amorphous Si90Zr10 oxynitride with 8% N / ML-r2SCAN with HSE06's shift (remark: a learned potential made the glass; this method failed a lab check) / estimated band gap energy by the Tauc method 5.38 eV
fcc copper, dilute solid solution of zirconium / ML-r²SCAN / heat of solution ΔH_sol from the pure element 0.72 eV
rhombohedral ordered CaTe0.5Se0.5 (R3m) / ML-r2SCAN+rVV10 / hole effective mass m_p* 1.55 m_0
β-Al0.25In0.5Ga1.25O3/β-AlGaO3, pseudomorphic on β-AlIn0.25Ga0.75O3(−201) / an ML model of a dielectric-dependent hybrid+SOC (remark: this method failed a lab check) / band offset VBM(β-Al0.25In0.5Ga1.25O3) − VBM(β-AlGaO3) 0.58 eV
YAg(110) (Pm-3m) deposited on HfSe3(001) (P2_1/m) / ML-r2SCAN+rVV10 (remark: this method failed a lab check) / work of interfacial separation 2.15 J/m2
monoclinic ZrAgTlTe3 (10-1) surface (P2_1/m) / ML-r2SCAN+rVV10 / ionization energy 4.11 eV
Ti alloyed with Ba (T = 900 K) / ML-r²SCAN / ΔG_seg (bulk → GB) -0.58 eV
HfO2–ZrO2–Lu2O3 glass (52.7 mol% HfO2, 37.4 mol% ZrO2, 9.9 mol% Lu2O3) / ML-r2SCAN+rVV10 (remark: a learned potential made the glass) / modulus of elasticity in tension 140 GPa
orthorhombic Ag5Mn3 (Amm2) / ML-r²SCAN / plasma frequency 4.40 eV
Sb2Te2S (R-3m) / ML-r²SCAN / ion-clamped dielectric constant (r²SCAN) 24.9
monoclinic Al4Ag3S8 (C2/m) / ML-r²SCAN / estimated energy gap 0.00 eV
Si(100) (Fd-3m) deposited on Y3TaO7(010) (C222_1) / ML-r2SCAN+rVV10 with HSE06 band edges / band offset VBM(Si) − VBM(Y3TaO7) 3.06 eV
trigonal Pd8CuHo6S10O3 (P3m1) / ML-r²SCAN / formation energy from the elements -1.65 eV/atom
monoclinic Ta6Zr3C8 (C2/m) / ML-r2SCAN+rVV10 / formation energy from the elements -0.88 eV/atom
Nb9Se4S8 (Cmmm) / ML-r²SCAN / average linear thermal expansion coefficient at 300 K 8.8 ppm/°C
a-Y0.8Nb0.2O1.7 in contact with 4H-SiC / ML-r2SCAN with hybrid band edges (remark: a learned potential made the glass; this method failed a lab check) / band offset CBM(Y0.8Nb0.2O1.7) − CBM(4H-SiC) -0.17 eV
orthorhombic Sr8Rb6As3F13 (Pca2_1) / ML-r2SCAN+rVV10 and HSE06 / clamped-ion dielectric permittivity ε(∞) 3.28
orthorhombic Au3Sb (Cmcm), antimony diffusion via vacancies, path: the easiest / ML-r2SCAN on a learned potential's paths / activation energy for migration 0.77 eV
amorphous Si58Sn27Hf15 oxide / ML-r2SCAN+rVV10 (remark: a learned potential made the glass) / formation energy per atom -2.68 eV/atom
triclinic CaYO4B (P-1) / ML-r²SCAN / total (electronic + ionic) dielectric constant 10.4
Ga0.125Al0.875As/In0.125Al0.5625Ga0.3125P, pseudomorphic on GaAs0.125P0.875(001) / ML-HSE06+SOC (remark: this method failed a lab check) / band offset CBM(In0.125Al0.5625Ga0.3125P) − CBM(Al0.875Ga0.125As) 0.04 eV
tetragonal V5SN2O4 (P4mm) / ML-r²SCAN / bulk modulus B_0 175 GPa
hexagonal Ba3SbN (P6_3/mmc), oxygen-on-antimony substitution (O_{Sb}), in the growth regime where the defect forms most readily / ML-r2SCAN+rVV10 with HSE06 band edges (remark: further charges may be stable) / defect formation energy at mid-gap 2.04 eV
S92Te8 glass / ML-r2SCAN with HSE06's shift (remark: a learned potential made the glass; this method failed a lab check) / estimated band gap energy by the Tauc method 2.01 eV